Estimated by a model fitted to DFT

Formula, System, Theory, Result
3C-SiC, Co_i(0), ML-estimated r2SCAN, migration energy 1.92 eV
monoclinic HfO2, silver at a hafnium site next to a hafnium vacancy, ML-HSE06, binding energy (positive if they attract) (Fermi level at the host's own trapped hole's level) 0.13 eV